Surrogate-model predictions

Crystal  Theory  Remark  Work of separation [J/m²]
marcasite-type CuSe2(101)/hexagonal Zr(10-10)  ML-estimated r2SCAN+rVV10  -  4.26
cubic Laves phase PrPt2(111)/cubic PbTe(100)  ML-estimated r2SCAN+rVV10  this method failed a lab check: work of separation  1.76
α-Al(110)/SiO2(110) [I-42d]  ML-estimated r2SCAN+rVV10  this method failed a lab check: work of separation  1.65
cubic CoSi2(111)/tetragonal WB(001)  ML-estimated r2SCAN+rVV10  -  3.44
P6322 Ni3N(10-11) on P4/nmm Ta2Se(001)  ML-estimated r2SCAN+rVV10  -  1.76
cubic Laves phase YNi2(111)/cubic La(111)  ML-estimated r2SCAN+rVV10  -  2.47
hexagonal MoN(10-10)/CsCl-type NdCd(100)  ML-estimated r2SCAN+rVV10  -  3.13
cubic Li2Se(111)/hexagonal Li3P(0001)  ML-estimated r2SCAN+rVV10  -  1.02
fcc Rh(111)/CsCl-type NdCd(111)  ML-estimated r2SCAN+rVV10  -  3.85
cubic ScSb(100)/tetragonal Ti5Se4(110)  ML-estimated r2SCAN+rVV10  -  0.74
Cmcm ZrSi2(021) on R3m NiS(11-20)  ML-estimated r2SCAN+rVV10  -  2.1
D022 NbGa3(112)/face-centered cubic Ni(100)  ML-estimated r2SCAN+rVV10  -  3.94